Surrogate-model predictions

{"formula": "hafnon (HfSiO4)", "case": "boron–magnesium complex (B_Si–Mg_Hf)", "xc": "ML-estimated HSE06", "binding energy (positive if they attract) (between neutral defects) [eV]": 1.23}
{"formula": "beta-Si3N4", "case": "carbon–gallium complex (C_N–Ga_N)", "xc": "surrogate HSE06", "binding energy (positive if they attract) (C_N(0) + Ga_N(+1) → C_N–Ga_N(+1)) [eV]": 1.71}
{"formula": "θ-Al2O3", "sg": "C2/m", "case": "lanthanum–hydrogen complex (La_Al–H_i)", "xc": "estimated HSE06", "binding energy (positive if they attract) (La_Al(0) + H_i(+1) → La_Al–H_i(+1)) [eV]": 0.37}
{"formula": "cubic BN", "case": "arsenic–boron complex (As_B–B_i)", "xc": "ML-estimated HSE06", "binding energy (positive if they attract) (between neutral defects) [eV]": 3.12}